# Estimates from a network trained on simulations for materials that may not exist

compound  symmetry  case  method  remark  result
Ca3ScSn2O9  P-3m1  -  ML-r²SCAN  -  compression modulus 154 GPa
a-Nb-Al-N (31 at.% Al and 10 at.% N, balance Nb)  -  -  ML-r²SCAN  a learned potential made the glass  density ρ 6.57 g/cc
Br2CaFRb  P21/m, #11  -  ML-r2SCAN+rVV10  -  electron effective mass 0.43 mₑ
AgNbO3/SrTi0.25Ge0.75O3 heterojunction on a (001) AgTaO3 substrate  -  -  an ML model of a dielectric-dependent hybrid with spin–orbit coupling  this method failed a lab check  valence band offset Ev(AgNbO3) − Ev(SrTi0.25Ge0.75O3) 0.67 eV
Au2O16S4Sr  C2/m, #12  -  ML-r²SCAN  -  ε(0) 5.75
FeP4Si2(110) surface  Pnnm, #58  -  ML-r²SCAN  -  E_vac − E_VBM 5.20 eV
Ag2Cr3S8Sb  R-3m, #166  -  ML-r²SCAN  without LO-TO splitting  top zone-centre optical mode 371 1/cm
Zr4BeV4N3  Cmcm  -  ML-r²SCAN  -  estimated band gap 0.00 eV
NdCo2In  Pmma  (013) surface  ML-r²SCAN  -  Ead of O using r²SCAN -1.84 eV
As2Ba4Nd2O11V  P21/m, #11  -  ML-r²SCAN  -  electron effective mass 1.54 mₑ
Br12MnNa3SeTe  P21/c, #14  -  ML-r2SCAN+rVV10  -  E_form -0.92 eV per atom
SScZr2(001) surface  P42/mmc, #131  -  ML-r²SCAN  -  γ_surf 1.25 J/m²
YIrBi  Pnma  (210) surface  ML-r2SCAN+D4  -  electron work function 3.75 eV
InKS2  P2, #3  -  ML-r²SCAN  -  ε(0) 8.7
AlNb3(112) surface  I4/mmm, #139  -  ML-r²SCAN  -  electron work function 4.44 eV
Ca5Sc2Zn  Amm2, #38  -  ML-r²SCAN  -  E_form 0.04 eV per atom
Pbam Pb3O4(110) on I41/amd LuPO4(100)  -  -  ML-r2SCAN+rVV10 with HSE06 band edges  -  valence band offset Ev(Pb3O4) − Ev(LuPO4) 2.02 eV
4H-SiC(000-1) contacted by CoZn13  -  -  ML-r²SCAN  -  areal energy density of the interface 1.66 J/m²
In0.5Al0.5P/Al0.9375Ga0.0625As on AlAs(001)  -  -  ML-HSE06 with spin–orbit coupling  this method failed a lab check  conduction band offset Ec(Al0.9375Ga0.0625As) − Ec(In0.5Al0.5P) 0.04 eV
GaN(000-1) contacted by Mn2Ga5  -  -  ML-r2SCAN with HSE06 band edges  this method failed a lab check  n-type SBH 0.66 eV
In0.5Al0.1875Ga0.3125As/Al0.4375Ga0.5625As heterojunction on a (001) In0.1875Al0.8125As substrate  -  -  ML-HSE06 with spin–orbit coupling  this method failed a lab check  valence band offset Ev(In0.5Al0.1875Ga0.3125As) − Ev(Al0.4375Ga0.5625As) 0.17 eV
CCsNSe  Pnma, #62  C monovacancy (V_C)  ML-DD-RSH-CAM  further charges may be stable  (+1/0) level relative to the valence band maximum 1.59 eV
S3SnTl2  Cmcm, #63  -  ML-r2SCANh  -  estimated band gap 1.85 eV
KNaLaTaO5  P4/nmm  -  ML-r2SCAN+rVV10  -  compression modulus 85 GPa